{"compound": "tetragonal PtGe7", "space_group": "I4/mmm", "method": "ML-DFT (PBEsol)", "intrinsic resistivity at 300 K [uOhm cm]": 32}
{"compound": "NbVW2", "space_group": "F-43m", "method": "ML-DFT (r2SCAN)", "intrinsic resistivity at 300 K [uOhm cm]": 8}
{"compound": "Ti2ZnN MAX phase", "method": "ML-DFT (r2SCAN)", "intrinsic resistivity at 300 K [uOhm cm]": 34}
{"compound": "orthorhombic Co4BeSi8", "space_group": "Cmmm", "method": "ML-DFT (r2SCAN)", "intrinsic resistivity at 300 K [uOhm cm]": 15}
{"compound": "Co10Re3B20C2", "space_group": "P4/mmm", "method": "ML-DFT (r2SCAN)", "intrinsic resistivity at 300 K [uOhm cm]": 21}
{"compound": "HfPd6Ge", "space_group": "P4/mmm", "method": "ML-DFT (r2SCAN)", "intrinsic resistivity at 300 K [uOhm cm]": 23}
{"compound": "rhombohedral ordered Hf0.8Ti1.2Cu3Si2", "space_group": "R3m", "method": "ML-DFT (r2SCAN)", "intrinsic resistivity at 300 K [uOhm cm]": 79}
{"compound": "cubic LaYB12", "space_group": "Fm-3m", "method": "ML-DFT (PBEsol)", "intrinsic resistivity at 300 K [uOhm cm]": 8}
{"compound": "YCo9Al2", "space_group": "P4/mbm", "method": "ML-PBEsol+SOC", "intrinsic resistivity at 300 K [uOhm cm]": 42}
{"compound": "Li2Co3Zn4", "space_group": "I4mm", "method": "ML-DFT (r2SCAN)", "intrinsic resistivity at 300 K [uOhm cm]": 12}
{"compound": "tetragonal Sr4GeP", "space_group": "P4/mmm", "method": "ML-DFT (r2SCAN)", "intrinsic resistivity at 300 K [uOhm cm]": 44}
{"compound": "Zr6Zn23C", "space_group": "Fm-3m", "method": "ML-DFT (r2SCAN)", "intrinsic resistivity at 300 K [uOhm cm]": 70}
{"compound": "trigonal BaMg3Ta8SnC2", "space_group": "P3m1", "method": "ML-DFT (r2SCAN)", "intrinsic resistivity at 300 K [uOhm cm]": 43}
{"compound": "tetragonal Y5Ru4Te5", "space_group": "P4/n", "method": "ML-DFT (r2SCAN)", "intrinsic resistivity at 300 K [uOhm cm]": 140}
{"compound": "NiAs-type titanium(II) sulfide", "method": "ML-DFT (r2SCAN)", "intrinsic resistivity at 300 K [uOhm cm]": 53}
{"compound": "CeAl3Co3Ge4Pd", "space_group": "I4mm", "method": "ML-DFT (r2SCAN)", "intrinsic resistivity at 300 K [uOhm cm]": 28}
{"compound": "monoclinic IrV2O7", "space_group": "P21/m", "method": "ML-DFT (PBEsol)", "intrinsic resistivity at 300 K [uOhm cm]": 86}
{"compound": "Pr3Au4Bi4", "space_group": "Immm", "method": "ML-DFT (r2SCAN)", "intrinsic resistivity at 300 K [uOhm cm]": 81}
{"compound": "rhombohedral ordered LaSb0.8P0.2", "space_group": "R3m", "method": "ML-PBEsol+SOC", "intrinsic resistivity at 300 K [uOhm cm]": 63}
{"compound": "EuTa9H5I6", "space_group": "P-3m1", "method": "ML-DFT (r2SCAN)", "intrinsic resistivity at 300 K [uOhm cm]": 100}
{"compound": "BaTi12S16", "space_group": "Cm", "method": "ML-DFT (r2SCAN)", "intrinsic resistivity at 300 K [uOhm cm]": 172}
{"compound": "HoZnPd27PtPb3", "space_group": "P-62m", "method": "ML-DFT (r2SCAN)", "intrinsic resistivity at 300 K [uOhm cm]": 40}
{"compound": "monoclinic CoPd4Pt", "space_group": "C2/m", "method": "ML-DFT (r2SCAN)", "intrinsic resistivity at 300 K [uOhm cm]": 7}
{"compound": "trigonal Zn2GeN2", "space_group": "P3m1", "method": "ML-DFT (r2SCAN)", "intrinsic resistivity at 300 K [uOhm cm]": 32}